{"formula": "amorphous Si67B19Ge14 oxide", "xc": "ML-r²SCAN with HSE06's shift", "remark": "a learned potential made the glass; this method failed a lab check", "estimated Tauc gap [eV]": 6.54}
{"formula": "amorphous Si72Ba16Bi12 oxynitride with 65% N", "xc": "ML-r²SCAN with HSE06's shift", "remark": "a learned potential made the glass; this method failed a lab check", "estimated Tauc gap [eV]": 3.54}
{"formula": "glassy TiGeOxNy (Ti:Ge = 97:3, O:N = 62:38)", "xc": "ML-r²SCAN with HSE06's shift", "remark": "a learned potential made the glass; this method failed a lab check", "estimated Tauc gap [eV]": 3.00}
{"formula": "amorphous Si48Al41Ba11 oxynitride with 32% N", "xc": "ML-r²SCAN with HSE06's shift", "remark": "a learned potential made the glass; this method failed a lab check", "estimated Tauc gap [eV]": 5.13}
{"formula": "glassy LaZrOxNy (La:Zr = 63:37, O:N = 82:18)", "xc": "ML-r²SCAN with HSE06's shift", "remark": "a learned potential made the glass; this method failed a lab check", "estimated Tauc gap [eV]": 3.53}
{"formula": "glassy Ba0.64Sn0.36O1.36", "xc": "ML-r²SCAN with HSE06's shift", "remark": "a learned potential made the glass; this method failed a lab check", "estimated Tauc gap [eV]": 3.48}
{"formula": "glassy SiAlBaOxNy (Si:Al:Ba = 71:25:4, O:N = 93:7)", "xc": "ML-r²SCAN with HSE06's shift", "remark": "a learned potential made the glass; this method failed a lab check", "estimated Tauc gap [eV]": 6.33}
{"formula": "glassy HfBOxNy (Hf:B = 96:4, O:N = 70:30)", "xc": "ML-r²SCAN with HSE06's shift", "remark": "a learned potential made the glass; this method failed a lab check", "estimated Tauc gap [eV]": 3.67}
{"formula": "glassy SiYOxNy (Si:Y = 60:40, O:N = 58:42)", "xc": "ML-r²SCAN with HSE06's shift", "remark": "a learned potential made the glass; this method failed a lab check", "estimated Tauc gap [eV]": 4.56}
{"formula": "glassy HfAlSiOxNy (Hf:Al:Si = 63:23:14, O:N = 72:28)", "xc": "ML-r²SCAN with HSE06's shift", "remark": "a learned potential made the glass; this method failed a lab check", "estimated Tauc gap [eV]": 4.04}
{"formula": "amorphous Sb50Ge31W19 oxide", "xc": "ML-r²SCAN with HSE06's shift", "remark": "a learned potential made the glass; this method failed a lab check", "estimated Tauc gap [eV]": 3.81}
{"formula": "glassy Bi0.5Zr0.4Nb0.1O1.8", "xc": "ML-r²SCAN with HSE06's shift", "remark": "a learned potential made the glass; this method failed a lab check", "estimated Tauc gap [eV]": 3.60}
{"formula": "amorphous Al81Ni11Si8 oxide", "xc": "ML-r²SCAN with HSE06's shift", "remark": "a learned potential made the glass; this method failed a lab check", "estimated Tauc gap [eV]": 4.91}
{"formula": "amorphous Ga23Ge12Te65", "xc": "ML-r²SCAN with HSE06's shift", "remark": "a learned potential made the glass; this method failed a lab check", "estimated Tauc gap [eV]": 0.71}
{"formula": "glassy Hf0.51Zn0.49O1.51", "xc": "ML-r²SCAN with HSE06's shift", "remark": "a learned potential made the glass; this method failed a lab check", "estimated Tauc gap [eV]": 4.37}
{"formula": "glassy Al0.78Si0.12Ca0.1O1.51", "xc": "ML-r²SCAN with HSE06's shift", "remark": "a learned potential made the glass; this method failed a lab check", "estimated Tauc gap [eV]": 5.76}
{"formula": "glassy Si0.1As0.05Te0.58S0.27", "xc": "ML-r²SCAN with HSE06's shift", "remark": "a learned potential made the glass; this method failed a lab check", "estimated Tauc gap [eV]": 0.72}
{"formula": "glassy Ge0.09As0.13Te0.78", "xc": "ML-r²SCAN with HSE06's shift", "remark": "a learned potential made the glass; this method failed a lab check", "estimated Tauc gap [eV]": 0.61}
{"formula": "glassy SiAlOxNy (Si:Al = 83:17, O:N = 91:9)", "xc": "ML-r²SCAN with HSE06's shift", "remark": "a learned potential made the glass; this method failed a lab check", "estimated Tauc gap [eV]": 6.46}
{"formula": "glassy Zn0.04Te0.34S0.62", "xc": "ML-r²SCAN with HSE06's shift", "remark": "a learned potential made the glass; this method failed a lab check", "estimated Tauc gap [eV]": 0.94}
{"formula": "amorphous Ta55Fe45 oxide", "xc": "ML-r²SCAN with HSE06's shift", "remark": "a learned potential made the glass; this method failed a lab check", "estimated Tauc gap [eV]": 4.29}
{"formula": "glassy Zr0.34Hf0.32Al0.26Lu0.08O1.83", "xc": "ML-r²SCAN with HSE06's shift", "remark": "a learned potential made the glass; this method failed a lab check", "estimated Tauc gap [eV]": 5.36}
{"formula": "glassy ZrLaOxNy (Zr:La = 96:4, O:N = 80:20)", "xc": "ML-r²SCAN with HSE06's shift", "remark": "a learned potential made the glass; this method failed a lab check", "estimated Tauc gap [eV]": 3.61}
{"formula": "amorphous Si78Zr22 oxynitride with 16% N", "xc": "ML-r²SCAN with HSE06's shift", "remark": "a learned potential made the glass; this method failed a lab check", "estimated Tauc gap [eV]": 4.65}